Predictions of a model fitted to DFT for possibly hypothetical materials (not calculations):

PbZrO3 (space group R3c) was studied in ML-r2SCAN, where its average electron effective mass equals 0.54 m_0. Within ML-r2SCAN+rVV10, K16H20Np4O4 (space group P-1) is found to have an average electron effective mass of 1.25 m_0. Zn3SbCl3 (space group P-1) (carriers: both) was studied in ML-HSE06 with spin-orbit coupling where it matters, where its average electron effective mass equals 0.32 m_0. ZnSbSeF5 (space group P1) was studied in ML-r2SCAN+U, where its average electron effective mass equals 0.70 m_0. the strontium beryllium lead selenide Sr3BePb4Se12 (space group Pm) was studied in ML-r2SCAN, where its average electron effective mass equals 0.35 m_0. Within ML-r2SCAN, C10H16CuIN4S2 (space group C2/c) is found to have an average electron effective mass of 4.5 m_0. Within ML-r2SCAN, Li3GdGa3B2O10 (space group P21/c) is found to have an average electron effective mass of 0.76 m_0. Within ML-r2SCAN+U, the mercury nickel aluminum oxide HgNiAl4O8 (space group R3m) is found to have an average electron effective mass of 0.39 m_0. Within ML-r2SCAN, Li2Mo3Te3O16 (space group Pbcm) is found to have an average electron effective mass of 3.9 m_0. Within ML-r2SCAN+U, Ni6TiO8 (space group Fm-3m) is found to have an average electron effective mass of 2.72 m_0. Within ML-r2SCAN+rVV10, the sodium zirconium iodide Na2ZrI6 (space group P-31m) is found to have an average electron effective mass of 3.1 m_0. Within ML-r2SCAN+rVV10, the silver lead thorium sulfide Ag2PbThS4 (space group P2/m) is found to have an average electron effective mass of 0.60 m_0. BeLu2Si6O16 (space group P1) was studied in ML-r2SCAN, where its average electron effective mass equals 0.51 m_0. Zr3TeCl7 (space group P3m1) was studied in ML-r2SCAN+U+rVV10, where its average electron effective mass equals 5.8 m_0. Os2OF8 (space group C2/m) was studied in ML-r2SCAN+rVV10, where its average electron effective mass equals 8.2 m_0. Within ML-HSE06 with spin-orbit coupling where it matters, over all directions, TaCaBO5 (space group C2/c) is found to have an average electron effective mass of 1.22 m_0. LuY3Ti4O14 (space group R-3m) was studied in ML-r2SCAN, where its average electron effective mass equals 1.56 m_0. Within ML-r2SCAN+U, MnB2O4 (space group C2/c) is found to have an average electron effective mass of 7.0 m_0. Within ML-r2SCAN, Cd4Se3S (space group P63mc) is found to have an average electron effective mass of 0.121 m_0. K3Rb(SeO3)2 (space group P-3m1) was studied in ML-r2SCAN, where its average electron effective mass equals 1.88 m_0. the aluminum chromium niobium oxide AlCrNbO6 (space group P42nm) was studied in ML-r2SCAN+U, where its average electron effective mass equals 5.0 m_0. Zn4Te3Se (space group Pmn21) was studied in ML-r2SCAN+rVV10, where its average electron effective mass equals 0.131 m_0. Na2GeBr4 (space group Pbam) was studied in ML-r2SCAN+rVV10, where its average electron effective mass equals 0.62 m_0. In5La9Se7S14 (space group R3) was studied in ML-r2SCAN, where its average electron effective mass equals 1.86 m_0. Within ML-r2SCAN+rVV10, Bi16H20Cl6N6O2Re (space group P-1) is found to have an average electron effective mass of 0.83 m_0. Within ML-r2SCAN, the barium calcium rhenium hydride BaCaRe2H18 (space group Cmmm) is found to have an average electron effective mass of 1.43 m_0. Within ML-r2SCAN, the cesium nickel selenide Cs2NiSe16 (space group P42/nbc) is found to have an average electron effective mass of 1.22 m_0. the strontium lanthanum chromium oxide SrLaCrO4 (space group I4mm) was studied in ML-r2SCAN+U, where its average electron effective mass equals 0.69 m_0. Within ML-r2SCAN, InAsO4 (space group P3121) is found to have an average electron effective mass of 0.38 m_0. Within ML-r2SCAN+U, the platinum chromium tantalum oxide PtCrTaO6 (space group P42nm) is found to have an average electron effective mass of 0.90 m_0. Within ML-r2SCAN, the rubidium lanthanum indium oxide Rb2LaInO4 (space group P-3m1) is found to have an average electron effective mass of 0.43 m_0. Ag2Na4SbN (space group Amm2) was studied in ML-r2SCAN, where its average electron effective mass equals 0.29 m_0.